| crystal | symmetry | system | functional | remark | result |
|---|---|---|---|---|---|
| lithiophilite (LiMnPO4) | - | - | ML-r2SCAN+U | - | effective mass of holes 7.2 m₀ |
| Zn2SiO4-IV | - | Al atom occupying a Zn lattice site (AlZn) | an ML model of the study of a defect (r2SCAN, against HSE06's band edges) | further charges may be stable | defect formation energy E_f (EF at midgap, most favorable chemical potentials) -0.67 eV |
| cubic InP(110)/α-SrBr2(001) | - | - | ML-r2SCAN+rVV10 with HSE06 band edges | - | valence-band edge of the film above that of the substrate 1.93 eV |
| LaFe2Co6Ni7 | Pbcm | (100) surface | ML-DFT (r2SCAN) | - | surface energy σ 2.02 J m-2 |
| Bi4TiO8 | C2/m | interstitial Bi, in the growth that favours it most | ML-r2SCAN with HSE06 band edges | further charges may be stable | formation energy (EF = Eg/2) 1.42 eV |
| SnO(PtO4) | Pnma | (011) slab | ML-DFT (r2SCAN) | - | ionization energy 7.27 eV |
| Sc2Ga3Cu3WSe6O6 | Cm | - | ML-DFT (r2SCAN) | without LO-TO splitting | highest-frequency Γ mode without LO–TO splitting 729 cm^-1 |
| Gd3Si5/β-Ga2O3(100) contact | - | - | ML-r2SCAN with HSE06 band edges | this method failed a lab check; 4f levels left out | n-type barrier height 0.08 eV |
| BiIn2O3F3 | P41 | - | ML-r2SCAN+rVV10 | - | E_form -2.20 eV atom⁻¹ |
| Mn | Fm-3m | single bismuth impurity atom | ML-DFT (r2SCAN) | - | E_sol relative to the pure solute element 1.03 eV |
| Cs4MnBr6 | I-4 | - | ML-r2SCAN+U+rVV10 | - | electron effective mass m* 0.44 m₀ |
| La2Mo3 | Immm | - | ML-DFT (r2SCAN) | - | estimated energy gap 0.00 eV |